Approximate values from a learned model.

ML-r2SCAN run on W3Pt/amorphous Al2O3 (remark: a learned potential made the glass; this method failed a lab check) finished: effective workfunction Φ_eff = 4.4 eV
ML-r2SCAN run on AlMo/amorphous HfO2 (remark: a learned potential made the glass; this method failed a lab check) finished: effective workfunction Φ_eff = 3.6 eV
ML-r2SCAN run on Ge3Ba/amorphous Al2O3 (remark: a learned potential made the glass; this method failed a lab check) finished: effective workfunction Φ_eff = 3.4 eV
ML-r2SCAN run on HfSi/amorphous ZrO2 (remark: a learned potential made the glass; this method failed a lab check) finished: effective workfunction Φ_eff = 3.8 eV